Surrogate-model predictions

compound & symmetry & case & functional & remark & result \\
\hline
hexagonal La2O3 & - & Se_O-Co_i complex & ML-HSE06 & shallow levels aren't counted & transition level above valence band (+1/0) 4.06 eV \\
Si2N2O & Cmc21 & P replacing a N atom beside Al substituting for Si & estimated HSE06 & - & equilibrium binding energy at the conduction band's bottom -0.83 eV \\
wurtzite BeO & P63mc & Ca on Be's site next to a vacancy of Be & ML-predicted HSE06 & - & pair binding energy at total charge -1 1.2 eV \\
theta-Al2O3 & - & C on Al's site next to interstitial Co & ML-predicted HSE06 & - & equilibrium binding energy at the valence band's top -0.37 eV \\